Surrogate-model predictions for materials that may not exist (not calculations):

We ran ML-r2SCAN+rVV10 on the (101) surface of RbTaTeO6 (space group P2/c) and found that its surface energy σ is 0.99 J/m^2. When Hf_Cu in CuCrSnS4 (space group Imma, orthorhombic) is calculated with ML-r2SCAN+rVV10 with HSE06 band edges (remark: further charges may be stable), the acceptor ionization energy (1−/0) is 1.45 eV. When NiPtP(001) surface (space group Pnma, orthorhombic) is calculated with ML-r²SCAN, the workfunction is 5.15 eV. We ran ML-r2SCAN+U, with HSE06's ε∞ on NiReF6 (space group Pc, monoclinic) and found that its total (electronic + ionic) dielectric constant is 5.04. When Ba3LiLa5NiAg2 (space group Pm) is calculated with ML-r²SCAN, the formation energy from the elements is -0.07 eV per atom. We ran ML-r²SCAN on CaScO(AsO4) (space group C2/c) (at 300 K) and found that its kL (no isotope scattering) is 2.84 W m⁻¹ K⁻¹. When the InTeCl bilayer is calculated with ML-r2SCAN+rVV10 (remark: this method failed a lab check), the W_sep is 0.211 J/m^2. When a-Zr0.7Nb0.3O1.31N0.56/indium phosphide is calculated with ML-r2SCAN with hybrid band edges (remark: a learned potential made the glass; this method failed a lab check), the electron barrier height is 1.07 eV. When Pd5Te4 (space group P-3m1, trigonal) is calculated with ML-r2SCAN+rVV10, the K0 is 95 GPa. When Be4CoSi4P7 (space group P-1, triclinic) is calculated with ML-r2SCAN and r2SCAN+rVV10, the total (electronic + ionic) dielectric constant is 13.2. When the Sn0.0625Ge0.9375–Ge0.0625Si0.9375 heterointerface grown on Ge0.9375Sn0.0625(001) is calculated with ML-HSE06 + spin-orbit coupling (remark: this method failed a lab check), the ΔEc (Si0.9375Ge0.0625 relative to Ge0.9375Sn0.0625) is -0.65 eV. When amorphous As8Sb11Se67Si14 is calculated with ML-r2SCAN+D3 (remark: a learned potential made the glass), the energy of formation is -0.22 eV per atom. When the In0.125Ga0.875As0.125Sb0.875–MgTe0.125Se0.875 heterointerface grown on GaSb(001) is calculated with ML-HSE06 + spin-orbit coupling (remark: this method failed a lab check), the ΔEv (In0.125Ga0.875As0.125Sb0.875 relative to MgSe0.875Te0.125) is 1.98 eV. When Sc_i in Tb3OPSe2 (space group C2/m, monoclinic) (defect formation energy minimized over growth conditions) is calculated with ML-r2SCAN with HSE06 band edges (remark: further charges may be stable), the defect formation energy E^f for a mid-gap Fermi level is 1.40 eV. When amorphous Sn0.78Zn0.12In0.1O1.83 is calculated with ML-r2SCAN+rVV10 (remark: a learned potential made the glass), the mass density is 6.54 g/cm³. When the AuCu3/4H-SiC (0001) metal-semiconductor junction is calculated with ML-r2SCAN with HSE06 band edges (remark: this method failed a lab check), the n-type Schottky barrier height is 1.63 eV.